Surrogate-model predictions

ML-estimated r²SCAN+rVV10 gives a film of P2$_1$3 CoSi(111) on Pnnm CrB$_4$(001) a work of interfacial separation of 4.03 J/m².

ML-estimated r²SCAN+rVV10 gives P-6m2 NbN(10-10) on P63/mcm Y5Si3(10-10) a work of interfacial separation of 2.91 J/m².